Machine-learning estimates (not simulated directly).

When Mo3Ta on amorphous HfSiO4 is calculated with ML-r2SCAN (remark: a learned potential made the glass), the rigid work of separation is 1.87 J/m².
When Mo3Sr on an a-Al2O3 substrate is calculated with ML-r2SCAN (remark: a learned potential made the glass), the rigid work of separation is 2.11 J/m².
We ran ML-r2SCAN on GaV on amorphous ZrO2 (remark: a learned potential made the glass) and found that its rigid work of separation is 1.13 J/m².
We ran ML-r2SCAN on crystalline VWN2 on an a-HfO2 substrate (remark: a learned potential made the glass) and found that its rigid work of separation is 2.26 J/m².